Crystal & Symmetry & System & Functional & Remark & Formation energy with Fermi level in mid gap [eV] \\
\hline
BaSrPF & P4/nmm & P vacancy, in the growth that favours it most & ML-r²SCAN with HSE06 band edges & further charges may be stable & 0.12 \\